Estimates for ideal, clean interfaces

cobalt monosilicide (100)/bismuth oxyiodide (001) interface | ML-predicted r2SCAN+rVV10 (remark: this method failed a lab check: work of separation) | interfacial work of separation: 0.45 J/m2
titanium trialuminide (112)/nickel germanide (001) interface | ML-predicted r2SCAN+rVV10 | interfacial work of separation: 2.67 J/m2
Bi3Se4 (0001)/terbium monotelluride (100) interface | ML-predicted r2SCAN+rVV10 | interfacial work of separation: 0.77 J/m2
I-42d CuInTe2(110) on P3121 Te(10-10) | ML-predicted r2SCAN+rVV10 | interfacial work of separation: 0.46 J/m2
YMg (100)/Mn3Ga (001) interface | ML-predicted r2SCAN+rVV10 | interfacial work of separation: 2.74 J/m2
RbHoSe2 (10-14)/lithium selenide (110) interface | ML-predicted r2SCAN+rVV10 | interfacial work of separation: 0.56 J/m2
TaNi3 (001)/Ti2GaN (0001) interface | ML-predicted r2SCAN+rVV10 | interfacial work of separation: 5.28 J/m2
boron nitride (0001) (layered boron nitride structure)–platinum (001) interface | ML-predicted r2SCAN+rVV10 (remark: this method failed its lab check) | interfacial work of separation: 0.49 J/m2
W-ended ditungsten boride (001) (CuAl2 type)–silver (111) interface | ML-predicted r2SCAN+rVV10 (remark: this method has passed no lab check, and failed one on pairs that react) | interfacial work of separation: 3.35 J/m2
Ba3P4 (100)/LuNiSb (110) interface | ML-predicted r2SCAN+rVV10 | interfacial work of separation: 1.59 J/m2
V3Ge (111)/zinc tungstate (110) interface | ML-predicted r2SCAN+rVV10 (remark: this method failed a lab check: work of separation) | interfacial work of separation: 3.15 J/m2
antimony (0001)/AuSn (0001) interface | ML-predicted r2SCAN+rVV10 | interfacial work of separation: 1.22 J/m2